Machine-learning estimates, not calculations

Calculations on Fm3̄m ThN(100) on P3̄m1 CaZn₂As₂(101̄1) with ML-r²SCAN+rVV10 (remark: this method failed a lab check: work of separation) yield an ideal work of separation (W_sep) of 1.1 J m⁻².

Calculations on Pnnm NiSb2(010) on Fm-3m TaN(100) with ML-r²SCAN+rVV10 yield an ideal work of separation (W_sep) of 1.4 J m⁻².

Calculations on P6₃/mcm Sc₅Ge₃(0001) on I222 Ag₂BaSnS₄(100) with ML-r²SCAN+rVV10 (remark: this method failed a lab check: work of separation) yield an ideal work of separation (W_sep) of 2.2 J m⁻².

Calculations on Sr(111) on NbB(111) (CrB structure) with ML-r²SCAN+rVV10 (remark: this method has passed no lab check, and failed one on pairs that react) yield a separation work of 2 J m⁻².

Calculations on I4/mcm W₂B(101) on Im3̄m Mo(110) with ML-r²SCAN+rVV10 yield an ideal work of separation (W_sep) of 5.4 J m⁻².

Calculations on P63/mmc Nb4AlC3(0001) on I4/mcm Hf2Si(211) with ML-r²SCAN+rVV10 yield an ideal work of separation (W_sep) of 4.2 J m⁻².

With ML-r²SCAN+rVV10, we obtain for N-terminated δ-MoN-type MoN(112̄0) covered by Ir(111) (remark: this method has passed no lab check, and failed one on pairs that react) a separation work of 2.6 J m⁻².

With ML-r²SCAN+rVV10, we obtain for Fm3̄m TiC(100) on Pm3̄m TiRe(100) an ideal work of separation (W_sep) of 6.5 J m⁻².

Calculations on P6₃/mmc Ti₃AlC₂(0001) on F4̄3m AgI(111)A with ML-r²SCAN+rVV10 (remark: this method failed a lab check: work of separation) yield an ideal work of separation (W_sep) of 2 J m⁻².

With ML-r²SCAN+rVV10, we obtain for I4₁/amd Sn(101) on Fm3̄m LaMg₃(110) an ideal work of separation (W_sep) of 1.8 J m⁻².

Calculations on P6₃mc AlN(112̄0) on F4̄3m SiC(110) with ML-r²SCAN+rVV10 yield an ideal work of separation (W_sep) of 3 J m⁻².

Calculations on Fm3̄m TiN(100) on R3̄m TlBiS₂(0001) with ML-r²SCAN+rVV10 (remark: this method failed a lab check: work of separation) yield an ideal work of separation (W_sep) of 0.3 J m⁻².

With ML-r²SCAN+rVV10, we obtain for Pm3̄m TiIr₃(111) on Fm3̄m Al(111) an ideal work of separation (W_sep) of 5.3 J m⁻².

Calculations on C(001) (diamond type) covered by Li(110) with ML-r²SCAN+rVV10 (remark: this method failed its lab check) yield a separation work of 2.6 J m⁻².

With ML-r²SCAN+rVV10, we obtain for P6₃/mmc Sm(0001) on P6₃/mmc Nd(0001) an ideal work of separation (W_sep) of 1.9 J m⁻².

With ML-r²SCAN+rVV10, we obtain for MnP-type PdSi(011) covered by Li(110) (remark: this method has passed no lab check, and failed one on pairs that react) a separation work of 2.3 J m⁻².